Surrogate-model predictions

Task: estimate the ML-estimated r2SCAN+rVV10 result for a film of La(001) on Ti-terminated Ti2SC(0001) (remark: this method has passed no lab check, and failed one on pairs that react).
Answer: work of interfacial separation per unit area 2.38 J m-2

Q: What does ML-estimated r2SCAN+rVV10 give for a film of Ca(001) on Ti-terminated Ti2SC(0001) (remark: this method has passed no lab check, and failed one on pairs that react)?
A: The work of interfacial separation per unit area is 1.88 J m-2.